# Machine-learning estimates for known or invented materials

Formula, Space group, Case, Method, Surface formation energy [J/m2]
Ti2ReRu, Fm-3m, (110) surface, ML-DFT-r2SCAN, 2.89
TlEr4Ge4, Pnma, (011) surface, ML-DFT-r2SCAN, 1.04
AgGa2O2(AsO4), C2/c, (001) surface, ML-DFT-r2SCAN, 0.80
MgAl2Te2, Ibam, (021) surface, ML-DFT-r2SCAN, 0.29
Re2TcO7, I-4m2, (112) surface, ML-r²SCAN+rVV10, 1.27
AlFeO₃, R3c, (112̄0) slab, ML-DFT-r2SCAN, 1.76
ordered Si₀.₆Ge₀.₄Ir₃, P2/m, (201̄) slab, ML-DFT-r2SCAN, 2.15
BeAgCu₃Y, R3m, (112̄0) slab, ML-DFT-r2SCAN, 1.56
Y₃Pd₅Sc₂, Cmc2₁, (110) slab, ML-DFT-r2SCAN, 1.27
GeNi₃S₄, I4̄2m, (110) slab, ML-r²SCAN+rVV10, 0.71
SrCuTeF, P4/nmm, (101) surface, ML-r²SCAN+rVV10, 0.64
HfYb5C4, C2/m, (11-2) surface, ML-DFT-r2SCAN, 0.99
Hg₂Ba₉Se₉, I4/mmm, (114) slab, ML-r²SCAN+rVV10, 0.45
PtBi₄S₈, C2/m, (201̄) slab, ML-DFT-r2SCAN, 0.19
Ag₂BAlTe₄, I4̄2m, (102) slab, ML-DFT-r2SCAN, 0.25
Ga2SiSe, I-42d, (103) surface, ML-DFT-r2SCAN, 0.80
PtZnO₂, P4̄m2, (102) slab, ML-DFT-r2SCAN, 1.27
LaMoSbO6, P21/m, (001) surface, ML-DFT-r2SCAN, 0.30
HgWO4, C2/c, (110) surface, ML-r²SCAN+U, 0.45
Al₃GaSr₃, C2/m, (131) slab, ML-DFT-r2SCAN, 0.67
RhHg₆Al₆RaRb₂, Pm3̄m, (310) slab, ML-DFT-r2SCAN, 0.54
NGa₅Se₃, Pc, (010) slab, ML-DFT-r2SCAN, 0.45
ordered Hf₀.₅Ti₀.₅O₂, Pca2₁, (101) slab, ML-DFT-r2SCAN, 1.38
Rh2MoO6, Aea2, (117) surface, ML-DFT-r2SCAN, 1.21